compound & space group & theory & highest plasma frequency ω_p in any direction [eV] \\
\hline
Y6TiInGa2Rh4 & P2/m, monoclinic & ML-r2SCAN & 3.07 \\
Cu5Al & P-62m, hexagonal & ML-r2SCAN & 8.56 \\
Sc2Pd3Sn5 & Cmc21, orthorhombic & ML-r2SCAN & 3.02 \\
W2VTe4S2 & P3m1, trigonal & ML-r2SCAN+rVV10 & 0.82 \\
Ba2LaSbN & P4/mmm & ML-r2SCAN+rVV10 & 3.72 \\
BaMg14Zn3Ge3 & P63mc, hexagonal & ML-r2SCAN & 2.94 \\
Ba2Mn4SbAs3 & P-4m2, tetragonal & ML-r2SCAN & 2.11 \\
Ba2Ir5Al2 & P4/mmm, tetragonal & ML-r2SCAN & 4.17 \\
Sc10PdIn3 & P63/mmc, hexagonal & ML-r2SCAN & 1.86 \\
NiAuZn2 & R-3m & ML-r2SCAN & 7.41 \\
Nb3Sn4 & C2/m, monoclinic & ML-r2SCAN & 2.65 \\
Sc6Sb2Te3S & C2/m, monoclinic & ML-r2SCAN+rVV10 & 2.88 \\
V2Co3Mo & Cmmm, orthorhombic & ML-r2SCAN & 4.27 \\
AgPt8 & C2/m & ML-r2SCAN & 5.66 \\
CuIn5 & C2/m, monoclinic & ML-r2SCAN & 8.32 \\
LaAl5Zn3Pd5 & Pc & ML-r2SCAN & 4.30 \\